Approximate values: calculated results with some random noise added.

According to approximate HSE, the metastable trap depth Ec − Et (+1/0) for the C-Zn pair (C_O–Zn_Al) in corundum (Al2O3) equals about 4.6 eV.
The entry for Al0.375Ga0.625As0.9375P0.0625/AlAs on a (110) GaAs substrate records the approximate HSE06 + spin-orbit coupling band offset CBM(AlAs) − CBM(Al0.375Ga0.625As0.9375P0.0625) as -0.36 eV.
At the approximate r2SCAN (Ansatz, relaxing) level, the GB segregation energy E_seg per defect for the O-doped Mo Σ3(111) grain boundary (interstitial sites 2 and 3 both occupied) is -2.55 eV.
Approximate r²SCAN predicts the upper-bound estimate of the three-dimensional migration energy barrier for Ge migration by the interstitial mechanism in Ga2O3 (C2/m, β-phase, charge +2) to be 1.8 eV.
We report the approximate dielectric-dependent hybrid + spin-orbit coupling band offset CBM(SrHfO3) − CBM(CaZrO3) for CaZrO3/SrHfO3 on a (001) Sr0.5Ca0.5Zr0.75Sn0.25O3 substrate (remark: this method failed a lab check: barrier for electrons) as about 0.25 eV.
Here the band offset CBM(CaMoO4) − CBM(ZnP2) for tetragonal CaMoO4(001) on tetragonal ZnP2(001) is given by approximate r2SCAN+rVV10 with HSE06 band edges as -0.87 eV.
The approximate r2SCAN (VASP, unrelaxed, k points: 4) number for the ΦBn shift of substitutional P on Si site 3 (2 Ni and 2 Si neighbors) in layer 1 of the a-Ni0.50Si0.50/Si interface (sample 2) is about -0.2 eV.
Turning to a hexagonal Cr2AlC(10-10) contact to cubic ZnSe(110) (remark: this method failed a lab check: a barrier's change between two metals on one substrate), the approximate r2SCAN+rVV10 with HSE06 band edges p-type SBH amounts to 1.5 eV.
Result for F on O's site next to interstitial H in alpha-quartz SiO2 (P3221), approximate r²SCAN level, Eb for (F_O–H_i) (q = 0) from F_O (q = +1) + H_i (q = -1) (energy cost of separating the pair): about 3.6 eV.
Evaluating the interface segregation energy E_seg with respect to bulk Si for the Ge/Si(001) heterostructure with an interfacial Ge or Si atom replaced by Be (0.84×10¹⁴ per cm²) with approximate r²SCAN gives about -1.16 eV.
Within approximate HSE, the Eb for neutral defects (energy cost of separating the pair) for the Ge-Hf pair (Ge_Al–Hf_Al) in AlN comes to 1.8 eV.
With approximate HSE, the Eb for neutral defects (energy cost of separating the pair) for the Ca-Cl pair (Ca_Al–Cl_O) in α-Al2O3 is about 7.9 eV.
The change in band lineup (InAs minus GaSb) obtained with approximate r²SCAN for interfacial Sb-site P in the InAs/GaSb(001) heterostructure (0.66×10¹⁴ per cm²) is about 0.01 eV.
With exchange and correlation described by approximate r²SCAN, the Eb for (Mg_Zr–Y_Zr) (q = -1) from Mg_Zr (q = 0) + Y_Zr (q = -1) (energy cost of separating the pair) for Mg on Zr's site next to Y on Zr's site in monoclinic ZrO2 (P21/c) is about 0.41 eV.
Entry for tetragonal CdSnAs2(100) on orthorhombic PdSe2(001): approximate r2SCAN+rVV10 with HSE06 band edges band offset VBM(CdSnAs2) − VBM(PdSe2) = about -0.1 eV.
Question: For an oxygen–silicon divacancy (V_O–V_Si) in zircon-type O4SiZr (remark: the host may rearrange around v_O–v_Si(+1); v_O–v_Si can rearrange into a lower defect), what is the trap depth Ec − Et (+1/-2) in approximate HSE? Answer: about 4.04 eV.
System: the 4H-SiC(000-1)–Zr5Ge3 interface (remark: this method failed its lab check); functional: approximate r2SCAN with HSE06 band edges; p-type SBH: 2.4 eV.
